Within ML-r2SCAN+rVV10, Cs2BeSnSe4 [I-42m] is found to have a G-modulus of 14 GPa. LaScNi2Au12 [C2221, orthorhombic] was studied in ML-r2SCAN, where its intraband plasma frequency equals 3.4 eV. Mg4CdGa4S11 [P-3m1, trigonal] was studied in ML-r2SCAN, where its ion-clamped dielectric constant equals 5.2. Within ML-DD-RSH-CAM, Ni replacing Sc in ordered Sc0.25Ga0.75N [Cm, monoclinic] (remark: further charges may be stable) is found to have a (0/−) defect level above the top of the valence band of 2.1 eV. the β-AlGaO3/β-Al2O3 heterojunction (substrate: β-Al1.25Ga0.75O3(010)) was studied in an ML model of a dielectric-dependent hybrid+SOC (remark: this method failed a lab check), where its ΔEv (β-AlGaO3 relative to β-Al2O3) equals 0.1 eV. non-crystalline Lu0.7La0.21Al0.09O1.5 was studied in ML-r2SCAN+rVV10 (remark: a learned potential made the glass), where its Young's modulus of elasticity equals 108 GPa. HfS3 (001) covered by Sc5Si3 (10-10) was studied in ML-r2SCAN+rVV10 (remark: this method failed a lab check), where its W_sep equals 2.7 J m-2. The (010) surface of Zn4S3Se [Pm] (from the bulk band edges) was studied in ML-HSE06, where its ionisation energy equals 6.6 eV. Cu replacing Mg in ordered Mg0.5Zn0.5S [P-4m2, tetragonal] was studied in an ML model of the study of a defect (r2SCAN, against HSE06's band edges, with one trapped carrier's self-interaction removed) (remark: further charges may be stable), where its ΔHf of the defect at EF = E_VBM + Eg/2 in its most favorable growth limit equals 0.3 eV. Within ML-DD-RSH-CAM, a missing O atom in MgHfSb2O8 [Immm, orthorhombic] (remark: further charges may be stable) is found to have a (+/0) defect level above the top of the valence band of 3.4 eV. the NaSbO3/SrTi0.25Zr0.75O3 heterojunction (substrate: PbTiO3(001)) was studied in an ML model of a dielectric-dependent hybrid+SOC (remark: this method failed a lab check), where its ΔEv (NaSbO3 relative to SrZr0.75Ti0.25O3) equals -0.5 eV. Within an ML model of the study of adsorption in HSE06 (starting from r2SCAN's structures), a (110)-oriented surface of Ag2VO4 [Imma, orthorhombic] is found to have a CO adsorption energy (HSE06) of -0.6 eV. Within ML-r2SCAN+rVV10, a (10-1)-oriented surface of La6Bi5Te [C2/m, monoclinic] is found to have an E_surf of 0.6 J m-2. An isolated Sr impurity in Mo [Im-3m, cubic] was studied in ML-r2SCAN, where its solution enthalpy referenced to the pure solute element equals 4.8 eV. Within ML-r2SCAN, a (10-13)-oriented surface of BaWN2 [P63/mmc, hexagonal] is found to have a workfunction of 2.2 eV. non-crystalline Ge0.5Se0.4Sn0.1 was studied in ML-r2SCAN with HSE06's shift (remark: a learned potential made the glass; this method failed a lab check), where its predicted Tauc-plot optical bandgap equals 0.6 eV. Within ML-RPBE, a (100)-oriented surface of In2S3 [Pnma, orthorhombic] is found to have a ΔE_ads(COOH) at the RPBE level of 0.8 eV. CsZr2Cl9 [P2/c, monoclinic] was studied in ML-r2SCAN+rVV10, where its conduction-band effective mass equals 6 m₀. tetragonal BaTiO3 (100) covered by NdTe (100) was studied in ML-r2SCAN+rVV10 (remark: this method failed a lab check), where its W_sep equals 1.4 J m-2. Pt (001) on rock salt-structured KBr (001) was studied in ML-r2SCAN+rVV10 with HSE06 band edges, where its n-type Schottky barrier height equals 2.7 eV. Within ML-r2SCAN, LaDyV2O8 [I-4m2, tetragonal] is found to have a static εr of 12. Mg2Ta4In6B13 [P6/mmm, hexagonal] was studied in ML-r2SCAN, where its G-modulus equals 63 GPa. Within ML-r2SCAN, Sn5Rh4Pd [P4/mmm, tetragonal] is found to have an intraband plasma frequency of 5.0 eV. Within ML-r2SCAN+rVV10, non-crystalline Sn0.71Ga0.21Zn0.08O1.815 (remark: a learned potential made the glass) is found to have a gravimetric density of 6.3 g/cm³.